Estimated by a model fitted to DFT

{"formula": "bixbyite In2O3", "case": "interstitial C (C_i) diffusion, q=-2", "xc": "ML-r²SCAN", "migration barrier [eV]": 1.96}
{"formula": "monoclinic HfO2", "sg": "P21/c, #14", "case": "Ta dopant on a Hf site paired with a Cu interstitial defect (Ta_Hf–Cu_i)", "xc": "ML-estimated HSE", "complex binding energy (energy released on pairing) for Ta_Hf^• + Cu_i^• -> (Ta_Hf-Cu_i)^•• [eV]": -0.05}
{"formula": "zircon-type ZrSiO4", "case": "Mn dopant on a Zr site paired with a Sc dopant on a Si site (Mn_Zr–Sc_Si)", "xc": "ML-HSE", "complex binding energy (energy released on pairing) for neutral pair from neutral constituents [eV]": 1.13}
{"formula": "quartz (SiO2)", "sg": "P3221, #154", "case": "Zn dopant on a Si site paired with interstitial O (Zn_Si–O_i)", "xc": "ML-HSE", "complex binding energy (energy released on pairing) for E_F = E_v + E_g/2 [eV]": 0.76}
{"formula": "3C-SiC", "sg": "F-43m", "case": "Cu on Si's site next to Sc on C's site", "xc": "ML-HSE", "complex binding energy (energy released on pairing) for Cu_Si′ + Sc_C^× -> (Cu_Si-Sc_C)′ [eV]": 2.98}
{"formula": "ceria (CeO2)", "case": "Nb dopant on a Ce site paired with a Sc dopant on a Ce site (Nb_Ce–Sc_Ce)", "xc": "surrogate HSE", "complex binding energy (energy released on pairing) for Nb_Ce^• + Sc_Ce^• -> (Nb_Ce-Sc_Ce)^•• [eV]": 0.44}
{"formula": "TiN", "sg": "Fm-3m", "case": "Au migration by the vacancy mechanism, rock-salt, on N's site, paired with a vacancy of N", "xc": "estimated r²SCAN", "migration barrier [eV]": 3.61}
{"formula": "α-Al2O3", "sg": "R-3c", "case": "As on O's site next to interstitial O", "xc": "estimated HSE", "remark": "shallow levels aren't counted", "(4+/3+) charge transition level below the CBM [eV]": 7.58}